| compound | functional | remark | hole barrier from the first layer into the second [eV] |
|---|---|---|---|
| interface of In$_x$Al$_{1-x}$P (x = 0.0625) with Al$_{0.25}$Ga$_{0.75}$P$_{0.6875}$Sb$_{0.3125}$, (110) orientation, at the in-plane lattice constant of Si$_{0.75}$Ge$_{0.25}$ | ML-HSE06+SOC | this method failed a lab check | -1.26 |
| interface of Si$_{1-x}$Ge$_x$ (x = 0.53125) with GaAs, (001) orientation, at the in-plane lattice constant of GaAs$_{0.375}$P$_{0.625}$ | ML-HSE06+SOC | this method failed a lab check | 0.10 |
| interface of Hg$_x$Cd$_{1-x}$Te (x = 0.625) with Cd$_{0.6875}$Mg$_{0.3125}$Se$_{0.1875}$Te$_{0.8125}$, (001) orientation, at the in-plane lattice constant of CdTe | ML-HSE06+SOC | this method failed a lab check | 0.52 |
| interface of InAs$_{1-x}$P$_x$ (x = 0.6875) with AlAs$_{1-x}$Sb$_x$ (x = 0.8125), (001) orientation, at the in-plane lattice constant of GaSb | ML-HSE06+SOC | this method failed a lab check | -0.26 |
| interface of In$_{0.4375}$Al$_{0.4375}$Ga$_{0.125}$As with In$_x$Al$_{1-x}$As (x = 0.375), (001) orientation, at the in-plane lattice constant of InAs | ML-HSE06+SOC | this method failed a lab check | 0.06 |
| interface of GaP$_{1-x}$Sb$_x$ (x = 0.6875) with In$_{0.4375}$Al$_{0.5}$Ga$_{0.0625}$As$_{0.25}$Sb$_{0.75}$, (001) orientation, at the in-plane lattice constant of AlAs$_{0.375}$Sb$_{0.625}$ | ML-HSE06+SOC | this method failed a lab check | -0.01 |
| interface of In$_{0.875}$Ga$_{0.125}$As$_{0.625}$P$_{0.375}$ with Hg$_x$Cd$_{1-x}$S (x = 0.625), (001) orientation, at the in-plane lattice constant of In$_{0.375}$Ga$_{0.625}$As | ML-HSE06+SOC | this method failed a lab check | 0.70 |
| interface of AlSb with In$_x$Ga$_{1-x}$Sb (x = 0.4375), (001) orientation, at the in-plane lattice constant of GaSb | ML-HSE06+SOC | this method failed a lab check | -0.59 |
| AlAs0.6875P0.3125/GaAs0.375P0.625 on GaAs(110) | ML-HSE06+SOC | this method failed a lab check | -0.49 |
| Al0.6875Ga0.3125Sb/In0.0625Al0.9375P0.125Sb0.875 on GaSb(001) | ML-HSE06+SOC | this method failed a lab check | 0.19 |
| interface of Ge with Si$_{0.875}$Ge$_{0.09375}$Sn$_{0.03125}$, (110) orientation, at the in-plane lattice constant of Si | ML-HSE06+SOC | this method failed a lab check | 0.85 |
| GaN/In0.1875Ga0.8125N on AlN(0001) | ML-HSE06+SOC | this method failed a lab check | -0.31 |